Surrogate-model predictions

ML-estimated r²SCAN+rVV10 gives PtSn2(111) (Fm-3m) deposited on TlSe(100) (I4/mcm) (remark: this method failed a lab check: work of separation) a work of separation of 0.71 J/m². ML-estimated r²SCAN+rVV10 predicts that Zr3GeO8(001) (I-42m) deposited on BaNiF6(10-10) (R-3m) has a work of separation of 0.59 J/m². ML-estimated r²SCAN+rVV10 predicts that the orthorhombic perovskite-type CaTiO3(001)/Cu(111) interface (remark: this method failed a lab check: a work of adhesion's change between two substrates) has a work of separation of 0.92 J/m². ML-estimated r²SCAN+rVV10 gives Fm-3m LaMg3(110) on Fm-3m Ir(111) a work of separation of 3.87 J/m². ML-estimated r²SCAN+rVV10 predicts that InBi(001) (P4/nmm) deposited on Ir2Si(100) (Pnma) has a work of separation of 2.55 J/m². ML-estimated r²SCAN+rVV10 predicts that MgPd(111) (Pm-3m) deposited on In(101) (I4/mmm) has a work of separation of 2.45 J/m². ML-estimated r²SCAN+rVV10 predicts that Ba2ZnSb2(010) (Ibam) deposited on Ag2BaSnS4(001) (I222) has a work of separation of 0.71 J/m². ML-estimated r²SCAN+rVV10 gives VB2(10-11) (P6/mmm) deposited on RbYS2(10-14) (R-3m) (remark: this method failed a lab check: work of separation) a work of separation of 0.83 J/m². ML-estimated r²SCAN+rVV10 predicts that Hf3Te2(001) (I4/mmm) deposited on HfN(100) (Fm-3m) has a work of separation of 1.04 J/m². ML-estimated r²SCAN+rVV10 gives YSi2(001) (I4_1/amd) deposited on Co2MnGa(110) (Fm-3m) a work of separation of 3.27 J/m². ML-estimated r²SCAN+rVV10 predicts that P-1 Nb2Se9(001) on R-3m NaInSe2(10-14) has a work of separation of 0.34 J/m². ML-estimated r²SCAN+rVV10 predicts that TbZn(110) (Pm-3m) deposited on Mo(110) (Im-3m) has a work of separation of 3.47 J/m². ML-estimated r²SCAN+rVV10 gives Pm-3m ThTe(110) on Fm-3m Al(110) a work of separation of 1.75 J/m². ML-estimated r²SCAN+rVV10 predicts that I41md NbP(101) on R-3m PtCoO2(0001) has a work of separation of 5.54 J/m². ML-estimated r²SCAN+rVV10 gives Cs(100) (Im-3m) deposited on Rb2Te(110) (Fm-3m) (remark: this method failed a lab check: work of separation) a work of separation of 0.19 J/m². ML-estimated r²SCAN+rVV10 predicts that Zn(10-10) (P6_3/mmc) deposited on Li2Te(110) (Fm-3m) (remark: this method failed a lab check: work of separation) has a work of separation of 0.52 J/m². ML-estimated r²SCAN+rVV10 gives P-4m2 AlGaAs2(001) [zincblende (100)] on F-43m InP(100) a work of separation of 1.8 J/m². ML-estimated r²SCAN+rVV10 gives the Al-terminated 211 MAX-type Ti2AlC(0001)/Ce(111) interface (remark: this method has passed no lab check, and failed one on pairs that react) a work of separation of 2.52 J/m². ML-estimated r²SCAN+rVV10 gives the Si-terminated A15-type Mo3Si(110)/Pd(111) interface (remark: this method has passed no lab check, and failed one on pairs that react) a work of separation of 4.47 J/m². ML-estimated r²SCAN+rVV10 gives BaMoO4(001) (I4_1/a) deposited on NaInS2(10-14) (R-3m) a work of separation of 0.63 J/m². ML-estimated r²SCAN+rVV10 predicts that SrSn2As2(0001) (R-3m) deposited on PbS(111) (Fm-3m) (remark: this method failed a lab check: work of separation) has a work of separation of 0.45 J/m². ML-estimated r²SCAN+rVV10 gives NiSi2(111) (Fm-3m) deposited on Hf2S(0001) (P6_3/mmc) a work of separation of 3.73 J/m². ML-estimated r²SCAN+rVV10 predicts that AgInS2(110) (I-42d) deposited on PbTe(110) (Fm-3m) has a work of separation of 0.52 J/m². ML-estimated r²SCAN+rVV10 gives BaSrTi2O6(100) (I4mm) [perovskite (110)] deposited on Sb2S3(100) (Pnma) a work of separation of 0.42 J/m². ML-estimated r²SCAN+rVV10 predicts that Zr3AlN(001) (Cmcm) deposited on AgAlS2(101) (I-42d) (remark: this method failed a lab check: work of separation) has a work of separation of 2.17 J/m². ML-estimated r²SCAN+rVV10 predicts that Fm-3m Cs2PtCl6(110) on P63mc CdS(11-20) has a work of separation of 0.18 J/m². ML-estimated r²SCAN+rVV10 gives Pm-3m FeRh(110) on F-43m AlSb(111)A (remark: this method failed a lab check: work of separation) a work of separation of 2.03 J/m². ML-estimated r²SCAN+rVV10 gives V3Si(100) (Pm-3n) deposited on Pd(110) (Fm-3m) a work of separation of 4.92 J/m². ML-estimated r²SCAN+rVV10 gives P6/mmm BaAg5(10-10) on Fd-3m SrPd2(100) a work of separation of 2.09 J/m². ML-estimated r²SCAN+rVV10 predicts that Ni5Ge3(100) (C2) deposited on BiPO4(10-10) (P3_121) (remark: this method failed a lab check: work of separation) has a work of separation of 1.31 J/m². ML-estimated r²SCAN+rVV10 gives LiH(100) (Fm-3m) deposited on BaZnF4(010) (Cmc2_1) a work of separation of 0.58 J/m². ML-estimated r²SCAN+rVV10 gives TmAu(110) (Pm-3m) deposited on TiAl3(101) (I4/mmm) a work of separation of 2.62 J/m².